Machine-learned estimates follow: all values approximate what the named method would give, and none is a calculation or measurement. Some random noise has been added.

If you need the segregation energy (best interface site versus semiconductor bulk, negative values favour pile-up) for a single Li interstitial located at the Si(111)/WGe2 boundary (remark: an idealized interface), surrogate r2SCAN gives -0.3 eV.
Evaluating the bulk-to-interface transfer energy (dopant energy at the best interface site minus that in the semiconductor) for the Fe interstitial where amorphous Ga0.9Al0.1O1.5 meets Si(001) (remark: an idealized interface; a learned potential made the glass) with surrogate r2SCAN gives 0.09 eV.
Note on Zn at an interstitial site at the interface of Si(111) with an overlayer of VCoSi (remark: an idealized interface): best-site segregation energy with surrogate r2SCAN is -1.6 eV.
System: one Hf atom in an interstitial position at the interface of ErPt3 on SiGe(001) (remark: an idealized interface); functional: surrogate r2SCAN; energy of segregation (dopant at the optimal interface site minus dopant in the semiconductor): about -3.7 eV.
The surrogate r2SCAN data give the energy of segregation (dopant at the optimal interface site minus dopant in the semiconductor) for Mg substituting for Si located at the Si(110)/V3Ge boundary (remark: an idealized interface) as -2.9 eV.
Surrogate r2SCAN puts the segregation energy (final minus initial energy as the dopant leaves the semiconductor interior for the best interface site) for Sn at a site normally held by Si where VGe2 (CrSi2 type) meets Si(111) (remark: an idealized interface) at about -0.12 eV.
Density functional theory with surrogate r2SCAN puts the bulk-to-interface transfer energy (dopant energy at the best interface site minus that in the semiconductor) for interstitial Sc at the interface that SiGe(110) forms with VGe2 (remark: an idealized interface) at about -3.3 eV.
Based on surrogate r2SCAN, the interfacial dopant segregation energy for substitutional Be on the Ge site at the plane of contact between amorphous AlLaO3 and Ge(001) (remark: an idealized interface; a learned potential made the glass) is estimated at -2.4 eV.
What does surrogate r2SCAN give for the interfacial dopant segregation energy of a single N interstitial placed at the LaSe-on-Si(111) interface (remark: an idealized interface)? -2.66 eV.
With surrogate r2SCAN, the interfacial segregation energy (energy at the preferred interface site, taking the semiconductor interior as zero) for one Ag atom in an interstitial position at an interface site in the amorphous PrYO3/Ge(001) stack (remark: an idealized interface; a learned potential made the glass) is -1.13 eV.
The surrogate r2SCAN value of the segregation energy for an interstitial Ru atom at the interface that Si(111) forms with TiAl (L10) (remark: an idealized interface) is about -2.1 eV.
